# Neural-network predictions for possibly hypothetical materials

| compound | symmetry | case | functional | remark | result |
|---|---|---|---|---|---|
| a-Hf0.63Zr0.3Sr0.07O1.93 | - | - | ML-r²SCAN with HSE06's shift | a learned potential made the glass; this method failed a lab check | predicted Tauc gap 5.31 eV |
| V3Rh3Pt2 | Pmmm, orthorhombic | - | ML-DFT-r2SCAN | - | bulk modulus 245 GPa |
| CeTeSe | P-6m2, hexagonal | - | ML-HSE06 with spin-orbit coupling | - | predicted Eg 0.00 eV |
| Be2Si3O8 | C2, monoclinic | O self-interstitial | ML-r²SCAN with HSE06 band edges | further charges may be stable | transition level ε(0/1-) measured from the VBM 3.49 eV |
| Te | Fm-3m, cubic | dilute Ti impurity | ML-DFT-r2SCAN | - | solution energy relative to the elemental solute -1.80 eV |
| Sb4Sc | I4/m, tetragonal | (110) facet | ML-r²SCAN+rVV10 | - | surface energy per unit area 0.48 J m-2 |
| beta-Hf | - | dilute Mg impurity | ML-DFT-r2SCAN | - | solution energy relative to the elemental solute 0.37 eV |
| Co2Al | Pnma, orthorhombic | paired Co-on-Al and Al-on-Co antisites, charge: 0 | ML-DFT-r2SCAN | - | close anti-site pair energy 0.33 eV |
| LiCu2Al4 | R-3m | (10-14) surface | ML-DFT-r2SCAN | - | work function Φ 3.94 eV |
| YCu2Al5 | Immm | - | ML-DFT-r2SCAN | - | formation energy per atom -0.38 eV/atom |
| TiGeO4 | Cmmm, orthorhombic | (221) facet, from the bulk band edges | ML-DFT-r2SCAN | - | ionisation energy 7.72 eV |
| film of HfGe2(001) on BaZrO3(100) | - | - | ML-r²SCAN+rVV10 with HSE06 band edges | this method failed a lab check | n-type SBH 1.25 eV |